ML-r²SCAN+rVV10 with HSE06 band edges gives In(101) on Y2O3(110) (bixbyite structure) an electron barrier of 1.92 eV.
ML-r²SCAN+rVV10 with HSE06 band edges predicts that Pb(111) on C(110) (diamond structure) has an electron barrier of 4.11 eV.
ML-r²SCAN+rVV10 with HSE06 band edges gives the Zr-ended orthorhombic perovskite-type CaZrO3(010)–Co(0001) interface an electron barrier of 2.32 eV.
ML-r²SCAN+rVV10 with HSE06 band edges predicts that the spinel-type MgGa2O4(001)–Tl(0001) interface has an electron barrier of 1.06 eV.
ML-r²SCAN+rVV10 with HSE06 band edges predicts that Ti(0001) on YTaO4(−111) (M′-fergusonite structure) has an electron barrier of 1.26 eV.
ML-r²SCAN+rVV10 with HSE06 band edges predicts that TiAl(101) on HfO2(−111) (baddeleyite structure) has an electron barrier of 1.56 eV.
ML-r²SCAN+rVV10 with HSE06 band edges gives the Li-ended γ-LiAlO2-type LiAlO2(101)–Be(0001) interface an electron barrier of 3.25 eV.
ML-r²SCAN+rVV10 with HSE06 band edges gives the Ca-ended orthorhombic perovskite-type CaSnO3(010)–Al(001) interface an electron barrier of -0.08 eV.
ML-r²SCAN+rVV10 with HSE06 band edges predicts that the litharge-type SnO(001)–Os(0001) interface has an electron barrier of -0.11 eV.
ML-r²SCAN+rVV10 with HSE06 band edges predicts that the rock salt-type CaO(110)–Zn(0001) interface has an electron barrier of 1.87 eV.
ML-r²SCAN+rVV10 with HSE06 band edges predicts that Pd(111) on NaCl(110) (rock salt structure) has an electron barrier of 3.08 eV.
ML-r²SCAN+rVV10 with HSE06 band edges predicts that the β-YF3-type YF3(001)–Cu(111) interface has an electron barrier of 4.50 eV.
ML-r²SCAN+rVV10 with HSE06 band edges gives the ilmenite-type ZnTiO3(10−14)–Cd(0001) interface an electron barrier of 0.87 eV.
ML-r²SCAN+rVV10 with HSE06 band edges gives Sn(100) on KCl(110) (rock salt structure) an electron barrier of 2.94 eV.
ML-r²SCAN+rVV10 with HSE06 band edges gives the litharge-type PbO(001)–Cu(111) interface an electron barrier of 0.68 eV.
ML-r²SCAN+rVV10 with HSE06 band edges predicts that the spinel-type MgGa2O4(001)–In(101) interface has an electron barrier of 1.15 eV.
ML-r²SCAN+rVV10 with HSE06 band edges predicts that the olivine-type BeAl2O4(101)–Nb(110) interface has an electron barrier of 3.97 eV.
ML-r²SCAN+rVV10 with HSE06 band edges gives the olivine-type BeAl2O4(101)–Fe(110) interface an electron barrier of 4.28 eV.
ML-r²SCAN+rVV10 with HSE06 band edges gives the rutile-type SnO2(110)–TiN(001) interface an electron barrier of -0.60 eV.
ML-r²SCAN+rVV10 with HSE06 band edges predicts that the B-type pentoxide-type Ta2O5(111)–Re(0001) interface has an electron barrier of 1.10 eV.
ML-r²SCAN+rVV10 with HSE06 band edges gives the scheelite-type PbWO4(001)–Al3Sc(111) interface an electron barrier of 1.04 eV.
ML-r²SCAN+rVV10 with HSE06 band edges predicts that Cr(110) on Li2O(110) (antifluorite structure) has an electron barrier of 2.85 eV.
ML-r²SCAN+rVV10 with HSE06 band edges predicts that the Ga2O3(01−12) (corundum type)–Nb(110) interface has an electron barrier of 0.63 eV.
ML-r²SCAN+rVV10 with HSE06 band edges gives the antifluorite-type Li2O(111)–Pt3Sn(111) interface an electron barrier of 5.10 eV.
ML-r²SCAN+rVV10 with HSE06 band edges predicts that the Si3N4(10−10) (α-silicon nitride type)–Cu(001) interface has an electron barrier of 4.03 eV.
ML-r²SCAN+rVV10 with HSE06 band edges predicts that the orthorhombic perovskite-type YAlO3(010)–Pt3Sn(111) interface has an electron barrier of 4.48 eV.
ML-r²SCAN+rVV10 with HSE06 band edges predicts that the olivine-type BeAl2O4(101)–Os(0001) interface has an electron barrier of 4.80 eV.
ML-r²SCAN+rVV10 with HSE06 band edges predicts that the orthorhombic perovskite-type YAlO3(010)–Ni(001) interface has an electron barrier of 4.04 eV.
ML-r²SCAN+rVV10 with HSE06 band edges gives the olivine-type BeAl2O4(100)–Sb(0001) interface an electron barrier of 5.38 eV.
ML-r²SCAN+rVV10 with HSE06 band edges gives the zircon-type YVO4(100)–Cd(0001) interface an electron barrier of 0.25 eV.
ML-r²SCAN+rVV10 with HSE06 band edges gives Hf(0001) on LaInO3(001) (orthorhombic perovskite structure) an electron barrier of 0.67 eV.
ML-r²SCAN+rVV10 with HSE06 band edges predicts that Cu3Au(111) on B2O3(01−11) (trigonal boria structure) has an electron barrier of 3.39 eV.